Machine-learned estimates follow: all values approximate what the named method would give, and none is a calculation or measurement. Some random noise has been added.

If surrogate DFT-HSE06 is used for Ru on Si's site next to interstitial Co in diamond cubic Si (Fd-3m), the resulting binding energy for neutral pair from neutral constituents (positive means attraction) is 1.61 eV.
In surrogate DFT-r2SCAN, the interface segregation energy associated with the Ti_i defect at the interface that Si(111) forms with BaGe (remark: an idealized interface) is -0.9 eV.
Checked the surrogate DFT-HSE06 Eb for neutral defects (energy released on pairing) for a Be–Cl defect pair (Be(Ga)–Clᵢ) in 3C-GaP and got 1.3 eV.
For Li on Ca's site next to O on F's site in CaF2 (Fm-3m), the complex binding energy for neutral pair from neutral constituents (positive if bound) at the surrogate DFT-HSE06 level of theory is 0.7 eV.
Property: binding energy for neutral pair from neutral constituents (energy released on pairing); system: C on Cu's site next to interstitial Cr in Cu2O (Pn-3m); surrogate DFT-HSE06 value: 2.6 eV.
[surrogate r2SCAN+rVV10] The separation energy per unit area (after relaxation, impurity kept on the side that minimizes the energy) for SrSnO3(001) covered first with O at an areal density of 7.6 nm^-2 and then with Pd(111) (remark: this method failed a lab check: a work of adhesion's change between two substrates) is 1.2 J/m².
For a system consisting of Ta on Ge's site next to interstitial Ta in zinc-blende SiGe (F-43m, an ordered alloy), the surrogate DFT-HSE06 pairing energy (positive if bound) for neutral pair from neutral constituents is 1.6 eV.
The value we adopt for the surrogate r2SCAN+rVV10 impurity-modified work of separation of an interface holding a sheet density of 9.8e14 F atoms per cm² between Sc(0001) and TaN-terminated Ta2N(11-21) (remark: this method has passed no lab check, and failed one on pairs that react) is 1.9 J/m².
